A fitted model's guesses for real and hypothetical materials (not simulated directly).

At the ML-r2SCAN+U level, Fe₂Cr(PO₄)₃ (space group C2/c, no. 15) (remark: without LO-TO splitting) shows a highest zone-center phonon frequency of 1209 cm⁻¹. At the ML-HSE06 level, PtSn(NH3)4Br6 (space group Cmce) shows an estimated band gap of 2.5 eV.